Learned estimates of DFT results for materials that may not exist (not first-principles results)

ML-r2SCAN run on V2Mn2O3 in F-43m finished: enthalpy of formation = -1.73 eV per atom
ML-r2SCAN+rVV10 run on CuAu3(110) with a CuAlS2(110) overlayer (remark: this method failed a lab check) finished: W_sep = 1.40 J m⁻²
ML-r2SCAN+rVV10 with HSE06 band edges run on NdS(100)/Ag2BaS2(0001) stack (remark: this method failed a lab check; 4f levels left out) finished: electron barrier height = -0.22 eV
ML-r2SCAN+rVV10 with HSE06 band edges run on Ba(110) in contact with lithium niobate-structured LiTaO3(11−20) finished: electron barrier height = 0.50 eV
ML-r2SCAN with hybrid band edges run on amorphous Dy0.8Hf0.2O1.6 on monolayer WS2 (remark: a learned potential made the glass; this method failed a lab check; 4f levels left out) finished: electron tunneling barrier = 2.97 eV
ML-r2SCAN+rVV10 run on Hg5Zn12SnTe6S12(101) slab in Cm finished: surface energy per unit area = 0.42 J m⁻²
ML-r2SCAN+U+rVV10, with HSE06's ε∞ run on Mg2AsWO6 in P1 finished: static dielectric constant = 20.3
ML-HSE06 run on LiSrN in Imm2 finished: estimated E_g = 1.39 eV
ML-r2SCAN run on a-SiO2/ZrO_x/a-HfO2 (3.6×10¹⁴ Zr atoms/cm² in the interlayer) (remark: a learned potential made the glass; this method failed a lab check; the HfO2 is largely crystalline) finished: ΔV_th = -0.091 V
ML-r2SCAN+rVV10 with HSE06 band edges run on HgCdS2 in Pna2_1, N atom occupying a S lattice site, in the growth that favours it most (remark: further charges may be stable) finished: formation energy ΔE_f with the Fermi level at the center of the bandgap = 4.00 eV
ML-HSE06 run on NaYCr2O8 in P-1 finished: estimated E_g = 3.74 eV
ML-r2SCAN+U run on LaCo2F7 in Pnma finished: G = 28.6 GPa
an ML model of the study of a defect (r2SCAN, against HSE06's band edges) run on Cu2CdSnSeS3 in Cm, interstitial H (remark: further charges may be stable) finished: defect formation enthalpy at mid-gap E_F under the growth conditions most favourable to the defect = 1.30 eV
ML-r2SCAN run on LaIn2S4 in Cmcm finished: Drude plasma energy ħΩ_p = 2.53 eV
ML-r2SCAN run on Ru in P6_3/mmc, dilute Al impurity finished: dissolution energy from the elemental solute = -0.64 eV
ML-r2SCAN run on ZrPd7Ga2 in I4/mmm finished: estimated E_g = 0.00 eV
ML-r2SCAN+rVV10 run on Sc5SbS4(100) slab in Immm finished: work function φ = 3.16 eV
ML-RPBE run on LaZn2Sc2(112) slab in I4/mmm finished: ΔE_ads(CO) at the RPBE level = -2.04 eV
ML-r2SCAN run on YGa2 on Si(110), with interfacial Au finished: interfacial energy = 0.56 J m⁻²
ML-r2SCAN run on YScSb3 in P2_1/m finished: compression modulus = 63 GPa
ML-r2SCAN with HSE06's shift run on amorphous SiO2–ZrO2–La2O3 (50.5 mol% SiO2, 41.9 mol% ZrO2, 7.5 mol% La2O3) (remark: a learned potential made the glass; this method failed a lab check) finished: estimated Tauc band gap = 5.68 eV
ML-r2SCAN run on BeMnS2 in P3m1 finished: enthalpy of formation = -1.08 eV per atom
ML-r2SCAN+U run on Na3AgSn2O6 in C2/m finished: estimated E_g = 1.37 eV
ML-r2SCAN with HSE06's shift run on amorphous SiO2–ZrO2–Na2O (91.3 mol% SiO2, 6.2 mol% ZrO2, 2.6 mol% Na2O) (remark: a learned potential made the glass; this method failed a lab check) finished: estimated Tauc band gap = 6.27 eV